ML estimates for real and hypothetical materials (not simulated directly)

| Formula | Space group | Case | Method | Remark | E(1-/0) - E$_{VBM}$ [eV] |
|---|---|---|---|---|---|
| Fr2ZnGeS4 | I-4 | V_Fr | ML-HSE06 | further charges may be stable | 0.53 |
| BaGeSi3O9 | P-6c2 | K on Ba's site | ML-DD-RSH-CAM | further charges may be stable | 2.19 |
| Cu2ZnSiS4 | Pc | F on S's site | ML-r²SCAN with HSE06 band edges | further charges may be stable | 1.97 |
| Mg$_{3}$ZnSe$_{4}$ | P$\bar{4}$3m, No. 215 | lithium at the magnesium position ($\mathrm{Li_{Mg}}$) | ML-r²SCAN+rVV10 with HSE06 band edges | further charges may be stable | 0.95 |
| Cu$_{2}$CdGeSe$_{2}$S$_{2}$ | Fmm2, No. 42 | molybdenum at the germanium position ($\mathrm{Mo_{Ge}}$) | ML-HSE06 | further charges may be stable | 1.24 |
| RbSb$_{2}$ | C2/m, No. 12 | carbon at the antimony position ($\mathrm{C_{Sb}}$) | ML-HSE06 | further charges may be stable | 0.46 |
| F2OS2 | P21/c | O vacancy | ML-DD-RSH-CAM | further charges may be stable | 5.00 |
| Rb$_{2}$AgNbS$_{4}$ | Fddd, No. 70 | nitrogen at the sulfur position ($\mathrm{N_{S}}$) | ML-r²SCAN+rVV10 with HSE06 band edges | further charges may be stable | 1.15 |
| Mo$_{2}$OS$_{3}$ | Pm, No. 6 | oxygen monovacancy ($\mathrm{V_{O}}$) | ML-HSE06 | further charges may be stable | 1.06 |
| SrMn$_{2}$V$_{2}$O$_{8}$ | I4$_{1}$cd, No. 110 | barium at the strontium position ($\mathrm{Ba_{Sr}}$) | ML-HSE06 | further charges may be stable | 3.44 |
| Mg$_{2}$GaGeN | P2$_{1}$/m, No. 11 | boron at the germanium position ($\mathrm{B_{Ge}}$) | ML-HSE06 | further charges may be stable | 0.00 |
| CsNaLaSbO$_{5}$ | P4/nmm, No. 129 | vanadium at the antimony position | ML-r²SCAN with HSE06 band edges | further charges may be stable | 3.57 |
| manganese thiogallate | C2/c, No. 15 | sulfur monovacancy ($\mathrm{V_{S}}$) | ML-r²SCAN+rVV10 with HSE06 band edges | further charges may be stable | 2.01 |
| LaAs2 | Cc | Nb on As's site | ML-DD-RSH-CAM | further charges may be stable | 0.65 |
| AuInMoS$_{4}$ | P2$_{1}$, No. 4 | molybdenum monovacancy ($\mathrm{V_{Mo}}$) | ML-r²SCAN+rVV10 with HSE06 band edges | further charges may be stable | 0.69 |
| KCu$_{2}$NbSe$_{4}$ | Ama2, No. 40 | gadolinium at the copper position ($\mathrm{Gd_{Cu}}$) | ML-r²SCAN+rVV10 with HSE06 band edges | further charges may be stable; 4f levels left out | 2.00 |
| CdAlPS | R3m, No. 160 | lithium at the cadmium position ($\mathrm{Li_{Cd}}$) | ML-r²SCAN with HSE06 band edges | further charges may be stable | 0.65 |
| LiTl$_{2}$Mo$_{3}$P$_{2}$Se$_{8}$ | C2/c, No. 15 | selenium on the lithium site ($\mathrm{Se_{Li}}$) | ML-r²SCAN+rVV10 with HSE06 band edges | further charges may be stable | 0.90 |
| platinum disulfide | R$\bar{3}$m, No. 166 | ruthenium at the sulfur position ($\mathrm{Ru_{S}}$) | ML-r²SCAN+rVV10 with HSE06 band edges | further charges may be stable | 1.27 |
| Sn3GeO8 | Immm | Cr on Sn's site | ML-r²SCAN with HSE06 band edges | further charges may be stable | 2.12 |
| Cu$_{2}$Al$_{2}$Se$_{3}$S | C2, No. 5 | nitrogen at the sulfur position ($\mathrm{N_{S}}$) | ML-r²SCAN with HSE06 band edges | further charges may be stable | 0.47 |
| Al12C3N8 | R3 | Al on N's site | ML-r²SCAN with HSE06 band edges | further charges may be stable | 2.37 |
| SrSnS$_{3}$ | Pnma, No. 62 | phosphorus at the sulfur position ($\mathrm{P_{S}}$) | ML-r²SCAN with HSE06 band edges | further charges may be stable | 0.87 |
| barium germanate | I4$_{1}$/a, No. 88 | lithium at the barium position ($\mathrm{Li_{Ba}}$) | ML-DD-RSH-CAM | further charges may be stable | 2.63 |
| MgCdTe$_{2}$ | R3m, No. 160 | chromium at the magnesium position ($\mathrm{Cr_{Mg}}$) | ML-HSE06 | further charges may be stable | 1.55 |
| In7BAs8S32 | P-4 | B vacancy | ML-HSE06 | further charges may be stable | 1.29 |
| Zn$_{4}$Te$_{3}$Se | P$\bar{4}$3m, No. 215 | nickel at the zinc position ($\mathrm{Ni_{Zn}}$) | ML-r²SCAN+rVV10 with HSE06 band edges | further charges may be stable | 1.22 |
| Mg$_{2}$GeSe$_{4}$ | Pnma, No. 62 | aluminum at the germanium position ($\mathrm{Al_{Ge}}$) | ML-r²SCAN with HSE06 band edges | further charges may be stable | 0.39 |
| Bi2(SO3)3 | P21/c | Pb on Bi's site | ML-r²SCAN with HSE06 band edges | further charges may be stable | 1.21 |
| In$_{2}$Ti$_{2}$O$_{7}$ | C2/m, No. 12 | nitrogen at the oxygen position ($\mathrm{N_{O}}$) | ML-HSE06 | further charges may be stable | 2.13 |
| Au3ErO6 | P-1 | interstitial O | ML-r²SCAN with HSE06 band edges | further charges may be stable; 4f levels left out | 1.87 |
| Li$_{10}$Mg$_{3}$Zn$_{2}$SiAs$_{8}$ | Pna2$_{1}$, No. 33 | aluminum at the silicon position ($\mathrm{Al_{Si}}$) | ML-r²SCAN with HSE06 band edges | further charges may be stable | 0.06 |